Within ML-r2SCAN+rVV10 and r2SCAN, NpU2Rb3Se6 [C2/m] is found to have a highest polar longitudinal optical phonon frequency of 185 cm-1.
GaOF [P3m1] was studied in ML-r2SCAN+rVV10 shifted to the HSE06 gap, where its long-wavelength refractive index equals 1.7.
Zr2Hf2N3O [R-3m] was studied in ML-DFT-r2SCAN, where its C33 equals 355 GPa.
Within ML-r2SCAN+rVV10, GaBaXeOF9 [R3m] is found to have a K of 35 GPa.
Within ML-r2SCAN+U, Mg2MnHfTe6 [R3] is found to have a mean vibrational frequency of 121 cm-1.
Within ML-DFT-r2SCAN, HfMnSi [P63/mmc] is found to have a C13 of 67 GPa.
Yb3CeAg12 [P63/mmc] was studied in ML-DFT-r2SCAN, where its vibrational free energy F_vib at T = 200 K equals -24 meV atom⁻¹.
Within ML-DFT-r2SCAN, CaLaMgZn [Amm2] is found to have an imaginary dielectric function ε2 (interband only) at 5 eV of 4.5.
Within ML-r2SCAN+rVV10, LiMnZrTe3 [P21/m] is found to have a C33 of 68 GPa.
Pd7Cu9Ti3Mg2S [P63/mmc] was studied in ML-DFT-r2SCAN, where its Debye temp. (from avg. phonon frequency) equals 324 K.
MgSb2Br4Cl [P-1] was studied in ML-r2SCAN+rVV10, where its predicted minimum direct band gap equals 1.2 eV.
Within ML-DFT-r2SCAN, NdTa3B2 [P6/mmm] is found to have a daylight transmittance of a 10 nm film of 24 %.